compound & space group & system & theory & remark & result \\
\hline
orthorhombic Fe$_3$Co$_3$BP & Pmm2 & Fe–P antisite pair, charge: 0 & ML-r²SCAN & - & swap energy ΔE$_{swap}$ for two nearby atoms 0.89 eV \\
Zr2Bi2N & P-3m1 & (0001) surface & ML-r²SCAN & - & workfunction 4.22 eV \\
orthorhombic TaPtP & Pnma & - & ML-r²SCAN & - & bulk resistivity at room temperature 53 μΩ·cm \\
orthorhombic TaMoMgNiSi$_2$ & Pmn2$_1$ & (120) slab & an ML model of the study of adsorption in HSE06+D4 (starting from r²SCAN's structures) & - & ΔE$_{ads}$ of O (HSE06-D4) -2.02 eV \\
β-Al1.5Ga0.5O3/β-Al1.25Ga0.75O3 on β-Al0.5In0.25Ga1.25O3(010) & - & - & an ML model of a dielectric-dependent hybrid + SOC & this method failed a lab check & valence-band offset (β-Al$_{1.5}$Ga$_{0.5}$O$_3$ minus β-Al$_{1.25}$Ga$_{0.75}$O$_3$) -0.07 eV \\
rhombohedral S$_2$Ti$_3$Pt$_{21}$Ni$_2$ & R$\bar{3}$m & - & ML-r²SCAN & - & bulk modulus B 227 GPa \\
CdIrBi & P-3 & - & ML-r²SCAN & without LO-TO splitting & highest-frequency Γ mode without LO–TO splitting 175 cm^-1 \\
a-Ga$_{0.51}$Zn$_{0.36}$Sn$_{0.13}$O$_{1.385}$ & - & - & ML-r²SCAN+rVV10 & a learned potential made the glass & Young's modulus 109 GPa \\
hexagonal Ce$_3$CoAlS$_7$ & P6$_3$ & - & ML-PBEsol+U & without LO-TO splitting & highest-frequency Γ mode without LO–TO splitting 467 cm^-1 \\
Zr3O3N2 & C2/c & - & ML-B3LYP & - & optical permittivity ε$_{opt}$ 5.07 \\
amorphous SiO2/HfO2 with an oxide layer of 75% Dy and 25% Lu & - & - & ML-r²SCAN & a learned potential made the glass; this method failed a lab check; the HfO2 is largely crystalline & change in threshold voltage -0.346 V \\
film of V$_2$B$_3$(010) [Cmcm] on Pt$_2$Si(101) [I4/mmm] & - & - & ML-r²SCAN+rVV10 & this method failed a lab check & work of separation 3.70 J m-2 \\
orthorhombic BaSrPtAg & Amm2 & (010) slab & an ML model of the study of adsorption in HSE06 (starting from r²SCAN's structures) & - & HSE06 ΔE$_{ads}$(O) -0.62 eV \\
MnRh2Hg & P21/m & (11-1) surface & ML-RPBE & - & ΔE_C (RPBE) 1.85 eV \\
GaAs(110) with an InBi overlayer & - & - & ML-r²SCAN with HSE06 band edges & this method failed a lab check & Schottky barrier Φ$_n$ 0.84 eV \\
Zn$_2$SnO$_4$(100) [Imma] [spinel (110)] deposited on SnO$_2$(110) [P4$_2$/mnm] & - & - & ML-r²SCAN+rVV10 with HSE06 band edges & - & valence-band offset (Zn$_2$SnO$_4$ minus SnO$_2$) 1.01 eV \\